glassy GaSiS (atomic ratio Ga:Si:S = 19:29:52); ML-r2SCAN+rVV10 (remark: a learned potential made the glass); energy of formation -0.46 eV/atom